Machine-learning estimates, not calculations

| Compound | Symmetry | System | Method | Migration barrier [eV] |
|---|---|---|---|---|
| ZrO2 | P2_1/c, No. 14 | diffusion of interstitial vanadium, monoclinic, 2+ charge state | ML-HSE06 | 2.7 |